Estimates, from a fitted model

For each compound: ML-estimated Debye temperature [K]; ML-estimated elastic modulus [GPa]; ML-estimated highest phonon frequency [cm⁻¹]; ML-estimated room-temperature thermal conductivity [W/(m K)]; ML-estimated T_m [kelvins]
cobalt rhodium vanadium silicide CoRhVSi = 380, 205, 315, 10.9, 1700
scandium selenide ScSe3 (Cmcm, No. 63) = 230, 58, 295, 4.90, 1200
TeC6 = 360, 77, 1971, 27.8, 1200
Zr-Ni-Fe compound Zr2Ni0.42Fe0.58 (I4/mcm, No. 140) = 240, 76, 215, 7.0, 1300
Na2TiSi2O7 = 550, 108, 1056, 2.63, 1400
SrFe4Ge12 = 370, 139, 286, 3.73, 1100
Zr-Ga-La compound Zr9GaLa2 = 240, 87, 203, 5.6, 1500
Tb-Cu-Au compound TbCu4Au = 270, 125, 277, 25.9, 1400
Sr2CuTe0.53W0.47O6 (I4/m, No. 87) = 390, 149, 814, 2.26, 1800
aluminum indium silver telluride AlInAg2Te4 = 170, 42.6, 305, 0.97, 1100
Os-Ni compound Os0.6Ni0.4 = 420, 410, 253, 57, 2100
filled skutterudite CaFe4As12 = 400, 183, 325, 3.27, 1300
Si2Cr2Ir = 430, 268, 455, 7.4, 1800
Y2Ge2Mn = 330, 143, 259, 2.45, 1800
Rb3Te3Ge = 130, 20.3, 209, 0.61, 900
NdFeTeAs = 240, 88, 243, 2.08, 1600
tantalum niobium carbide Ta0.9Nb0.1C0.996 = 610, 514, 646, 46.1, 3900
Pr0.98Sb0.81S1.089O0.121 (P4/nmm, No. 129) = 260, 87, 346, 8.3, 1700
lithium zinc hydride Li2ZnH6 = 500, 51, 1913, 2.64, 510
Ba-Y-Tl-Ir compound Ba3Y2Tl2Ir6 = 180, 93, 229, 4.23, 1600
La0.94Fe4Sb11.32O0.75 = 300, 135, 297, 1.69, 1200
CeSb12S7 = 210, 52, 273, 0.87, 960
Cs-Pt compound CsPt2 = 140, 64, 208, 12.8, 1400
As2S7 = 190, 21.0, 477, 2.38, 480
Rh1.08Ge0.98P0.02 = 330, 177, 306, 8.2, 1500
Te4Co5N2O12 (C2/c, No. 15) = 310, 79, 988, 1.79, 1100
Mn2.66Rh5Si0.04B1.96 (P4/mbm) = 360, 221, 495, 14.3, 1700
cadmium mercury sulfide Cd0.95Hg0.05S = 210, 47.7, 299, 5.8, 1600
calcium molybdenum phosphide CaMoP2 (Pnma, No. 62) = 440, 162, 427, 8.8, 1800
V-Nb compound V0.05Nb0.95 = 270, 90, 234, 35.2, 2500
S2Bi1.7Sb0.3Rh3.5 = 210, 98, 366, 2.61, 1300
Ce-Zn compound CeZn4 = 260, 89, 213, 17.9, 1200